Surrogate-model predictions

Ru2Si(010) grown on TiSi(110) by ML-predicted r²SCAN+rVV10 -> work of separation per unit area 3.7 J/m^2
P4/nmm PrSF(001) on Fm-3m SrS(100) by ML-predicted r²SCAN+rVV10 -> work of separation per unit area 0.4 J/m^2
Ru(0001) grown on GdVO4(100) by ML-predicted r²SCAN+rVV10 (remark: this method failed a lab check: work of separation) -> work of separation per unit area 1.2 J/m^2
FePt(100) grown on WO3(001) by ML-predicted r²SCAN+rVV10 (remark: this method failed a lab check: work of separation) -> work of separation per unit area 1.3 J/m^2
Pt3Si(11-1) grown on VNi3(112) by ML-predicted r²SCAN+rVV10 -> work of separation per unit area 4.4 J/m^2
CoSi(111) grown on WSi2(001) by ML-predicted r²SCAN+rVV10 -> work of separation per unit area 4.4 J/m^2
Pm-3m TmIn3(100) on I4/mmm OsAl2(001) by ML-predicted r²SCAN+rVV10 (remark: this method failed a lab check: work of separation) -> work of separation per unit area 2.6 J/m^2
CuAu(101) grown on FeNi3(100) by ML-predicted r²SCAN+rVV10 -> work of separation per unit area 3.4 J/m^2
P-3m1 HfTe2(0001) on Pnma LaYO3(100) by ML-predicted r²SCAN+rVV10 (remark: this method failed a lab check: work of separation) -> work of separation per unit area 0.5 J/m^2
Th(111) grown on Lu(10-11) by ML-predicted r²SCAN+rVV10 -> work of separation per unit area 2.6 J/m^2
Fe(100) grown on NaYS2(10-14) by ML-predicted r²SCAN+rVV10 (remark: this method failed a lab check: work of separation) -> work of separation per unit area 1.3 J/m^2
Cu3NbSe4(100) grown on LaGaO3(100) by ML-predicted r²SCAN+rVV10 -> work of separation per unit area 0.7 J/m^2
Na3AgO2(001) grown on CaWO4(001) by ML-predicted r²SCAN+rVV10 -> work of separation per unit area 0.6 J/m^2
R-3m PtCoO2(0001) on Fm-3m Rb2O(110) by ML-predicted r²SCAN+rVV10 (remark: this method failed a lab check: work of separation) -> work of separation per unit area 1.8 J/m^2
Pt3Ge2(101) grown on SiO2(100) [I-42d] by ML-predicted r²SCAN+rVV10 (remark: this method failed a lab check: work of separation) -> work of separation per unit area 1.6 J/m^2
CuAu3(100) grown on NdTe(100) by ML-predicted r²SCAN+rVV10 -> work of separation per unit area 1.7 J/m^2
I-42m Ag2ZnSnS4(110) on Pnma BiCuS2(001) by ML-predicted r²SCAN+rVV10 -> work of separation per unit area 0.6 J/m^2
Nb3B4(001) grown on Na4OI2(001) by ML-predicted r²SCAN+rVV10 (remark: this method failed a lab check: work of separation) -> work of separation per unit area 0.6 J/m^2
P4/mmm PdHg(101) on F-43m BN(110) by ML-predicted r²SCAN+rVV10 (remark: this method failed a lab check: work of separation) -> work of separation per unit area 0.7 J/m^2
TiTe2(0001) grown on Ag(100) by ML-predicted r²SCAN+rVV10 -> work of separation per unit area 1 J/m^2
Mg(10-11) grown on InAs(110) by ML-predicted r²SCAN+rVV10 (remark: this method failed a lab check: work of separation) -> work of separation per unit area 1.1 J/m^2
cubic LaAlO3(110) grown on RbTmO2(10-14) by ML-predicted r²SCAN+rVV10 -> work of separation per unit area 0.9 J/m^2
Fm-3m Ni(111) on Pmmn Ag3Sn(001) by ML-predicted r²SCAN+rVV10 -> work of separation per unit area 2.6 J/m^2
Fm-3m PaAs(100) on P41212 SiO2(001) by ML-predicted r²SCAN+rVV10 (remark: this method failed a lab check: work of separation) -> work of separation per unit area 1.8 J/m^2
V3Ge(100) grown on Ca4Sb2O(001) by ML-predicted r²SCAN+rVV10 (remark: this method failed a lab check: work of separation) -> work of separation per unit area 1.9 J/m^2
VN(100) grown on Zr5Al3C(10-10) by ML-predicted r²SCAN+rVV10 -> work of separation per unit area 2.6 J/m^2
W(110)/Si2N2O(110) interface by ML-predicted r²SCAN+rVV10 (remark: this method failed its lab check) -> interface separation energy 2.4 J/m^2
MgAu(110) grown on TaP(001) by ML-predicted r²SCAN+rVV10 -> work of separation per unit area 3.2 J/m^2
CdP2(100) grown on PbTi3O7(100) by ML-predicted r²SCAN+rVV10 -> work of separation per unit area 0.6 J/m^2
TiSb2(101) grown on GdSb(100) by ML-predicted r²SCAN+rVV10 -> work of separation per unit area 1.4 J/m^2
Ru(10-10) grown on Ag2ZnSiS4(010) by ML-predicted r²SCAN+rVV10 (remark: this method failed a lab check: work of separation) -> work of separation per unit area 2 J/m^2
Pt3Sn(111)/VSi-terminated V3Si(001) interface by ML-predicted r²SCAN+rVV10 (remark: this method has passed no lab check, and failed one on pairs that react) -> interface separation energy 4 J/m^2